# Neural-network predictions for materials that may not exist

silicon aluminum zirconium oxynitride glass (Al/(Si+Al+Zr) = 0.39, Zr/(Si+Al+Zr) = 0.16, N/(N+O) = 0.09) | ML-r2SCAN+rVV10 (remark: a learned potential made the glass) | Young's modulus 110 GPa
hafnium magnesium boron oxynitride glass (Mg/(Hf+Mg+B) = 0.09, B/(Hf+Mg+B) = 0.07, N/(N+O) = 0.71) | ML-r2SCAN+rVV10 (remark: a learned potential made the glass) | Young's modulus 164 GPa
Zn0.41La0.29W0.26In0.04O1.69 glass | ML-r2SCAN+rVV10 (remark: a learned potential made the glass) | Young's modulus 68 GPa
glassy Fe0.62Ga0.16Co0.11Ta0.11 | ML-DFT (r2SCAN) (remark: a learned potential made the glass; the modulus is about 15% above a fully relaxed glass's) | Young's modulus 140 GPa
amorphous Ga50Mg20Si19B11 oxide | ML-r2SCAN+rVV10 (remark: a learned potential made the glass) | Young's modulus 93 GPa
Al0.65Li0.22Ti0.13O1.35 glass | ML-r2SCAN+rVV10 (remark: a learned potential made the glass) | Young's modulus 129 GPa
glassy Mo0.67B0.33 | ML-DFT (r2SCAN) (remark: a learned potential made the glass; the modulus is about 15% above a fully relaxed glass's) | Young's modulus 250 GPa
Ge0.22Sb0.42S0.36 glass | ML-r2SCAN+rVV10 (remark: a learned potential made the glass) | Young's modulus 30.0 GPa
amorphous Zr84Ba16 oxide | ML-r2SCAN+rVV10 (remark: a learned potential made the glass) | Young's modulus 110 GPa
Zr0.15Se0.74S0.11 glass | ML-r2SCAN+rVV10 (remark: a learned potential made the glass) | Young's modulus 18.1 GPa
amorphous Ti79Hf12Ni9 oxide | ML-r2SCAN+rVV10 (remark: a learned potential made the glass) | Young's modulus 127 GPa
Zn0.84Si0.16O1.16 glass | ML-r2SCAN+rVV10 (remark: a learned potential made the glass) | Young's modulus 85 GPa
amorphous Zr76Cu20Al4 | ML-DFT (r2SCAN) (remark: a learned potential made the glass; the modulus is about 15% above a fully relaxed glass's) | Young's modulus 70 GPa
Zr0.4Si0.11As0.03Te0.46 glass | ML-r2SCAN+rVV10 (remark: a learned potential made the glass) | Young's modulus 47.3 GPa
amorphous Te56Ba23Y21 oxide | ML-r2SCAN+rVV10 (remark: a learned potential made the glass) | Young's modulus 41.7 GPa
Al0.52La0.22Si0.15B0.11O1.57 glass | ML-r2SCAN+rVV10 (remark: a learned potential made the glass) | Young's modulus 93 GPa
glassy In0.83Mg0.17 | ML-r2SCAN+rVV10 (remark: a learned potential made the glass) | Young's modulus 39.2 GPa
aluminum silicon oxynitride glass (Si/(Al+Si) = 0.28, N/(N+O) = 0.17) | ML-r2SCAN+rVV10 (remark: a learned potential made the glass) | Young's modulus 152 GPa
amorphous La46Ta33Nb21 oxide | ML-r2SCAN+rVV10 (remark: a learned potential made the glass) | Young's modulus 81 GPa
glassy Mo0.52Zr0.48 | ML-DFT (r2SCAN) (remark: a learned potential made the glass; the modulus is about 15% above a fully relaxed glass's) | Young's modulus 90 GPa
Zn0.69In0.22Ga0.09Ox glass | ML-r2SCAN+rVV10 (remark: a learned potential made the glass) | Young's modulus 96 GPa
B0.73Si0.27O1.64 glass | ML-r2SCAN+rVV10 (remark: a learned potential made the glass) | Young's modulus 31.9 GPa
Co0.14B0.86 glass (2.689 g/cc) | ML-r2SCAN+rVV10 (remark: a learned potential made the glass) | Young's modulus 378 GPa
Si0.78Li0.22O1.67 glass | ML-r2SCAN+rVV10 (remark: a learned potential made the glass) | Young's modulus 66 GPa